# A fitted model's guesses (not calculations)

ML-r2SCAN run on Ca3Ti4Fe2 [C2/m] finished: unscreened Drude plasma frequency ħω_p = 1.98 eV
ML-r2SCAN run on BaGe6Cu6 [Immm] finished: unscreened Drude plasma frequency ħω_p = 4.81 eV
ML-r2SCAN run on Sc3InSe4 [Pm] finished: unscreened Drude plasma frequency ħω_p = 2.22 eV
ML-r2SCAN run on Zr17Cu6Ag2Pd19Au24 [P2/c] finished: unscreened Drude plasma frequency ħω_p = 2.99 eV
ML-r2SCAN run on Sr4Rh3Zn [Pmm2] finished: unscreened Drude plasma frequency ħω_p = 2.58 eV
ML-r2SCAN run on Ti4Mn4Ni3Mo2Ir3 [Pmmm] finished: unscreened Drude plasma frequency ħω_p = 2.76 eV
ML-r2SCAN run on VCoGe3 [Cmmm] finished: unscreened Drude plasma frequency ħω_p = 2.46 eV
ML-r2SCAN run on Co2HfSn [Fm-3m] finished: unscreened Drude plasma frequency ħω_p = 3.30 eV
ML-r2SCAN run on Sr3La10Zn13Co4 [P3] finished: unscreened Drude plasma frequency ħω_p = 1.79 eV
ML-r2SCAN run on Nb3MoIr4 [Pmmm] finished: unscreened Drude plasma frequency ħω_p = 6.51 eV
ML-r2SCAN+rVV10 run on PdGa [P4/nmm] finished: unscreened Drude plasma frequency ħω_p = 6.21 eV
ML-r2SCAN run on Mn2Pd4GaSb [P4/mmm] finished: unscreened Drude plasma frequency ħω_p = 5.63 eV
ML-r2SCAN run on Mg4PdCo3 [P4/mmm] finished: unscreened Drude plasma frequency ħω_p = 4.20 eV
ML-r2SCAN run on SrHfRhPd [Amm2] finished: unscreened Drude plasma frequency ħω_p = 3.81 eV
ML-r2SCAN run on La4Zr6Ru4Pt [P21/m] finished: unscreened Drude plasma frequency ħω_p = 2.45 eV
ML-r2SCAN run on La3Zr6Sn4IrRh3 [P3] finished: unscreened Drude plasma frequency ħω_p = 2.03 eV